Compound  Space group  Functional  Electrical resistivity times electron MFP [×10⁻¹⁶ Ω m²]
Mn5Pd4Au  P4/mmm  ML-r2SCAN meta-GGA  27.9
TaMoSe4  P-6m2  ML-r2SCAN+rVV10  62.2
tetragonal La6Cu2Ni4Ir  P4_2/mcm, #132  ML-r2SCAN meta-GGA  17.2
tetragonal Y3Ni2Cu  P4/mmm, #123  ML-r2SCAN meta-GGA  10.3
Zr2PtSn3  Amm2  ML-r2SCAN meta-GGA  27.8
rhombohedral Li8Mg2Cu3Pt9Au6  R3, #146  ML-r2SCAN meta-GGA  17.4
cubic Hf2CoIn  Fm-3m, #225  ML-r2SCAN meta-GGA  30.2
hexagonal CaMgPt3  P6_3/mmc, #194  ML-r2SCAN meta-GGA  20.5
cubic LuPd2Ag  Fm-3m, #225  ML-r2SCAN meta-GGA  12.5
triclinic SrCa2In2Ga3Ge  P-1, #2  ML-r2SCAN meta-GGA  27.3
monoclinic CuAu5  C2/m, #12  ML-r2SCAN meta-GGA  9.3
Zn5FeNi4  P4/mmm  ML-r2SCAN meta-GGA  13.0